These calculated values have been blurred a little, so none is exact

Q: What does approximate DFT-HSE06 give for Cl on O's site next to F on O's site in α-Al2O3 (space group R-3c)?
A: The binding energy (positive if they attract) (between neutral defects) is 2.68 eV.

Task: estimate the approximate DFT-HSE06 result for Mg on Si's site next to interstitial Na in alpha-quartz SiO2 (space group P3221).
Answer: binding energy (positive if they attract) (Mg_Si(-2) + Na_i(+1) → Mg_Si–Na_i(-1)) 2.39 eV

Task: estimate the approximate DFT-HSE06 result for a carbon-site vacancy adjacent to a sulfur dopant on a carbon site in 4H-SiC (space group P6$_{3}$mc).
Answer: binding energy (positive if they attract) (S_C(+2) + v_C(0) → S_C–v_C(+2)) 0.78 eV

Task: estimate the approximate DFT-HSE06 result for a tungsten dopant on a molybdenum site adjacent to an oxygen dopant on a sulfur site in 2H-MoS$_{2}$ (space group P6$_{3}$/mmc).
Answer: binding energy (positive if they attract) (Fermi level at mid-gap) -0.23 eV

Q: What does approximate DFT-HSE06 give for oxygen in an interstitial position adjacent to a magnesium dopant on a silicon site in β-Si$_{3}$N$_{4}$ (remark: Mg_Si–O_i(0) can rearrange into a lower defect; Mg_Si–O_i can rearrange into a lower defect)?
A: The binding energy (positive if they attract) (between neutral defects) is 1.36 eV.

Q: What does approximate DFT-HSE06 give for a beryllium dopant on an aluminum site adjacent to a boron dopant on an aluminum site in wurtzite AlN (space group P6$_{3}$mc)?
A: The binding energy (positive if they attract) (B_Al(0) + Be_Al(-1) → B_Al–Be_Al(-1)) is 0.12 eV.

Task: estimate the approximate DFT-HSE06 result for a copper-site vacancy adjacent to a copper-site vacancy in Cu$_{2}$O (space group Pn$\bar{3}$m) (remark: the host may rearrange around v_Cu–v_Cu(-1); the host may rearrange around v_Cu(0)).
Answer: binding energy (positive if they attract) (v_Cu(-1) + v_Cu(0) → v_Cu–v_Cu(-1)) 0.56 eV

Q: What does approximate DFT-HSE06 give for a lanthanum dopant on a hafnium site adjacent to a fluorine dopant on an oxygen site in zircon-type HfSiO$_{4}$?
A: The binding energy (positive if they attract) (between neutral defects) is 6.2 eV.

Q: What does approximate DFT-HSE06 give for Sr on Zr's site next to interstitial H in monoclinic ZrO2 (space group P21/c)?
A: The binding energy (positive if they attract) (Sr_Zr(-2) + H_i(+1) → Sr_Zr–H_i(-1)) is 0.85 eV.

Q: What does approximate DFT-HSE06 give for N on O's site next to N on O's site in MgO (space group Fm-3m)?
A: The binding energy (positive if they attract) (Fermi level at the conduction band's bottom) is -0.52 eV.